# Estimates from a network trained on simulations for possibly hypothetical materials (not simulated directly)

[ML-HSE06] Cu2BaO3 (Pmmn, orthorhombic): optical reflectivity at photon energies below Eg = 0.136
[ML-r2SCAN] LiAlCl4 (I-4): integrated intensity of the strongest infrared absorption band = 566 km/mol